Fm-3m CaTe(100)/P-1 Mg2V2O7(001) interface
functional: ML-r2SCAN+rVV10 with HSE06 band edges
valence offset (film less substrate): 3.77 eV

P4_2/mnm ZnF2(100)/C222_1 Y3TaO7(010) interface
functional: ML-r2SCAN+rVV10 with HSE06 band edges
valence offset (film less substrate): -2.68 eV

Cmc21 HfGeTe4(010) on P4/mmm K2PdCl4(201)
functional: ML-r2SCAN+rVV10 with HSE06 band edges
valence offset (film less substrate): 2.27 eV

Pnma CaZrO3(001) on I-42d CuGaSe2(110)
functional: ML-r2SCAN+rVV10 with HSE06 band edges
valence offset (film less substrate): -2.89 eV

F-43m GaSb(110)/Pnma GdAlO3(100) interface
functional: ML-r2SCAN+rVV10 with HSE06 band edges
remark: 4f levels left out
valence offset (film less substrate): 3.96 eV

Pa-3 PtAs2(100)/F-43m TiCoSb(110) interface
functional: ML-r2SCAN+rVV10 with HSE06 band edges
valence offset (film less substrate): 0.30 eV

F-43m ErAuSn(100)/F-43m GaAs(110) interface
functional: ML-r2SCAN+rVV10 with HSE06 band edges
remark: 4f levels left out
valence offset (film less substrate): 0.72 eV

I-42d AgAlSe2(101)/P4/nmm LaOBr(001) interface
functional: ML-r2SCAN+rVV10 with HSE06 band edges
valence offset (film less substrate): 1.83 eV

Fm-3m LaN(100)/Fm-3m SrS(100) interface
functional: ML-r2SCAN+rVV10 with HSE06 band edges
valence offset (film less substrate): 1.61 eV

C2/c CaGa4O7(20-1)/Pm-3m BaSnO3(100) interface
functional: ML-r2SCAN+rVV10 with HSE06 band edges
valence offset (film less substrate): -0.11 eV

Pnma Ca2Ge(100)/P6_3/mmc BaAgSb(11-20) interface
functional: ML-r2SCAN+rVV10 with HSE06 band edges
valence offset (film less substrate): -0.10 eV

F-43m AlSb(110) on P4/mbm RbAlF4(001)
functional: ML-r2SCAN+rVV10 with HSE06 band edges
valence offset (film less substrate): 2.37 eV

P-3m1 La2O3(0001)/P-4m2 InGaP2(001) [zincblende (100)] interface
functional: ML-r2SCAN+rVV10 with HSE06 band edges
valence offset (film less substrate): -2.39 eV

P-3m1 CaMg2N2(10-11) on Pmn21 Te2SO7(010), fit 3
functional: ML-r2SCAN+rVV10 with HSE06 band edges
valence offset (film less substrate): 3.67 eV

I-42m Cu2CdGeSe4(001)/R-3m SrCN2(01-12) interface
functional: ML-r2SCAN+rVV10 with HSE06 band edges
valence offset (film less substrate): 0.92 eV

I-42d CuInS2(101)/C2/m In2Si2O7(110) interface
functional: ML-r2SCAN+rVV10 with HSE06 band edges
valence offset (film less substrate): 3.13 eV

6H SiC(0001)A on Fm-3m CeO2(111)
functional: ML-r2SCAN+rVV10 with HSE06 band edges
valence offset (film less substrate): 1.34 eV

Pnma SrIn2O4(001)/P-42_1m BaSe3(100) interface
functional: ML-r2SCAN+rVV10 with HSE06 band edges
valence offset (film less substrate): -1.81 eV

F-43m AlP(110) on P3121 AlPO4(10-10)
functional: ML-r2SCAN+rVV10 with HSE06 band edges
valence offset (film less substrate): 4.52 eV

P2_1/c BaO2H2(001)/I-42d AgAlS2(110) interface
functional: ML-r2SCAN+rVV10 with HSE06 band edges
valence offset (film less substrate): -1.34 eV

Cc Cu2SiS3(010)/Fm-3m MgS(100) interface
functional: ML-r2SCAN+rVV10 with HSE06 band edges
valence offset (film less substrate): 1.52 eV

I4/mmm BaO2(110) on Pnma Sb2S3(100)
functional: ML-r2SCAN+rVV10 with HSE06 band edges
valence offset (film less substrate): 0.24 eV

P42/mnm GeO2(110) on P2/c GdTaO4(11-1)
functional: ML-r2SCAN+rVV10 with HSE06 band edges
remark: 4f levels left out
valence offset (film less substrate): -0.14 eV

R-3c TeO3(01-12)/Fd-3m Si(100) interface
functional: ML-r2SCAN+rVV10 with HSE06 band edges
valence offset (film less substrate): -2.67 eV